## ZnGaInTe2Se2 in C2
ML-r2SCAN + SOC results
band gap E$_{g}$ including spin-orbit coupling (r2SCAN): 1.2 eV

## SnCs$_{2}$O$_{2}$S in C2/m
ML-r2SCAN + SOC results
band gap E$_{g}$ including spin-orbit coupling (r2SCAN): 3.1 eV

## PtSr$_{4}$O$_{6}$ in R$\bar{3}$c
ML-r2SCAN + SOC results
band gap E$_{g}$ including spin-orbit coupling (r2SCAN): 2.6 eV

## SrGaF5 in C2/c
ML-r2SCAN + SOC results
band gap E$_{g}$ including spin-orbit coupling (r2SCAN): 6.8 eV

## Ba$_{3}$Ge$_{2}$As$_{4}$ in C2/c
ML-r2SCAN + SOC results
band gap E$_{g}$ including spin-orbit coupling (r2SCAN): 0.8 eV

## GaSbF6 in P212121
ML-r2SCAN + SOC results
band gap E$_{g}$ including spin-orbit coupling (r2SCAN): 5.1 eV

## Rb$_{2}$PdN$_{2}$O$_{4}$F$_{2}$ in Cmce
ML-r2SCAN + SOC results
band gap E$_{g}$ including spin-orbit coupling (r2SCAN): 1.9 eV

## CuVF6 in P-1
ML-r2SCAN + SOC results
band gap E$_{g}$ including spin-orbit coupling (r2SCAN): 0.8 eV

## C$_{14}$H$_{14}$B$_{2}$N$_{2}$LaO$_{8}$S$_{4}$ in P$\bar{1}$
ML-r2SCAN + SOC results
band gap E$_{g}$ including spin-orbit coupling (r2SCAN): 2.1 eV

## N$_{2}$H$_{3}$ClOS in Pnma
ML-r2SCAN + SOC results
band gap E$_{g}$ including spin-orbit coupling (r2SCAN): 4.4 eV

## AgSeO2 in P2/c, no. 13
ML-r2SCAN + SOC results
band gap E$_{g}$ including spin-orbit coupling (r2SCAN): 0.9 eV

## ordered GeTe$_{0.5}$S$_{0.5}$ in P2$_{1}$/m
ML-r2SCAN + SOC results
band gap E$_{g}$ including spin-orbit coupling (r2SCAN): 0.6 eV

## ReK$_{2}$Na$_{2}$CsO$_{6}$ in C2/m
ML-r2SCAN + SOC results
band gap E$_{g}$ including spin-orbit coupling (r2SCAN): 2.7 eV

## V$_{3}$NiKO$_{9}$ in P$\bar{6}$c2
ML-r2SCAN + SOC results
band gap E$_{g}$ including spin-orbit coupling (r2SCAN): 2.2 eV

## NbHfGaO$_{6}$ in C2/m
ML-r2SCAN + SOC results
band gap E$_{g}$ including spin-orbit coupling (r2SCAN): 3.3 eV

## AuPOS in P21
ML-r2SCAN + SOC results
band gap E$_{g}$ including spin-orbit coupling (r2SCAN): 2.2 eV

## MgNaKAs$_{2}$SeO$_{10}$ in P31c
ML-r2SCAN + SOC results
band gap E$_{g}$ including spin-orbit coupling (r2SCAN): 3.1 eV

## Ag$_{8}$Ga$_{8}$BeBa$_{7}$P$_{16}$ in C2/m
ML-r2SCAN + SOC results
band gap E$_{g}$ including spin-orbit coupling (r2SCAN): 0.5 eV

## AlZn$_{2}$PN$_{4}$ in Pc
ML-r2SCAN + SOC results
band gap E$_{g}$ including spin-orbit coupling (r2SCAN): 3.7 eV

## Pu7XeBr16Cl28 in C2/m
ML-r2SCAN + SOC results
band gap E$_{g}$ including spin-orbit coupling (r2SCAN): 0.3 eV

## NF$_{5}$ in Cmc2$_{1}$
ML-r2SCAN + SOC results
band gap E$_{g}$ including spin-orbit coupling (r2SCAN): 5.8 eV

## Ba$_{2}$O$_{2}$H$_{2}$IF in P3m1
ML-r2SCAN + SOC results
band gap E$_{g}$ including spin-orbit coupling (r2SCAN): 3.7 eV

## CdTlNaF$_{6}$ in P4$_{2}$nm
ML-r2SCAN + SOC results
band gap E$_{g}$ including spin-orbit coupling (r2SCAN): 3.3 eV

## ordered Hf$_{0.5}$Zr$_{1.5}$Mg$_{0.25}$Zn$_{0.75}$O$_{5}$ in Cmcm
ML-r2SCAN + SOC results
band gap E$_{g}$ including spin-orbit coupling (r2SCAN): 4.1 eV